Compound	Symmetry	System	Functional	Result
KLaCdTe3	No. 63	absolute temperature 300 K	ML-r2SCAN+rVV10	kL (no isotope scattering) 0.84 W/m-K
Ba3CaTe2S3	No. 176	-	ML-DFT-r2SCAN	isotropic average of the lattice thermal conductivity tensor at room temperature without isotopic disorder (phonon Boltzmann equation, r2SCAN meta-GGA) 1.18 W/m-K
TlPb4LaS6	No. 141	temperature: 300	ML-r2SCAN+rVV10	isotropic average of the lattice thermal conductivity tensor at room temperature without isotopic disorder (phonon Boltzmann equation, r2SCAN meta-GGA) 1.11 W/m-K
CaCu3O4	No. 223	absolute temperature 300 K	ML-DFT-r2SCAN	kL (no isotope scattering) 17.0 W/m-K